Machine-learning estimates, not calculations

When cubic ScB₁₂ (111) with a bcc W (111) overlayer is calculated with ML-r2SCAN+rVV10, the ideal work of separation is 5.61 J m-2. We ran ML-r2SCAN+rVV10 on monoclinic SrNb₂O₆ (010) with a cubic FeCo (110) overlayer (remark: this method failed a lab check: work of separation) and found that its ideal work of separation is 1.29 J m-2. We ran ML-r2SCAN+rVV10 on cubic Fe₄N (100) with a cubic LaRh₂ (100) overlayer and found that its ideal work of separation is 4.08 J m-2. When cubic NbC (100) with a tetragonal HfSiS (001) overlayer is calculated with ML-r2SCAN+rVV10, the ideal work of separation is 0.7 J m-2. We ran ML-r2SCAN+rVV10 on the ZrSiO₄ (101)–K (110) interface (remark: this method failed a lab check: a work of adhesion's change between two substrates) and found that its ideal work of separation is 0.89 J m-2. We ran ML-r2SCAN+rVV10 on rhombohedral CaCN₂ (11-20) with a trigonal ZrS₂ (0001) overlayer and found that its ideal work of separation is 0.38 J m-2. We ran ML-r2SCAN+rVV10 on Pm-3n Nb3Pt(110) on Fm-3m K2Se(110) (remark: this method failed a lab check: work of separation) and found that its ideal work of separation is 1.26 J m-2. When R-3 MgTiO3(01-12) on R-3m SrCN2(11-20) is calculated with ML-r2SCAN+rVV10, the ideal work of separation is 0.98 J m-2. We ran ML-r2SCAN+rVV10 on the Li-terminated LiAlO₂ (101)–Pt₃Sn (111) interface (remark: this method failed a lab check: a work of adhesion's change between two substrates) and found that its ideal work of separation is 0.76 J m-2. When chalcopyrite MgGeAs₂ (001) with a β′-TaRu (110) overlayer is calculated with ML-r2SCAN+rVV10 (remark: this method failed a lab check: work of separation), the ideal work of separation is 2.9 J m-2. We ran ML-r2SCAN+rVV10 on Pnnm CrB4(101) on Pm-3m CsPbCl3(100) (remark: this method failed a lab check: work of separation) and found that its ideal work of separation is 0.65 J m-2. We ran ML-r2SCAN+rVV10 on cubic BeS (110) with a CsCl-type YbIn (100) overlayer (remark: this method failed a lab check: work of separation) and found that its ideal work of separation is 0.96 J m-2. We ran ML-r2SCAN+rVV10 on cubic MgAl₂O₄ (110) with a cubic NiAl (110) overlayer (remark: this method failed a lab check: work of separation) and found that its ideal work of separation is 1.42 J m-2. We ran ML-r2SCAN+rVV10 on cubic ThN (100) with a tetragonal Mo₂B (101) overlayer and found that its ideal work of separation is 3.27 J m-2. When cubic SrS (100) with a tetragonal CdSnP₂ (100) overlayer is calculated with ML-r2SCAN+rVV10, the ideal work of separation is 0.33 J m-2. When fluorite-type HgF₂ (110) with a hexagonal MoC (10-11) overlayer is calculated with ML-r2SCAN+rVV10 (remark: this method failed a lab check: work of separation), the ideal work of separation is 2.91 J m-2.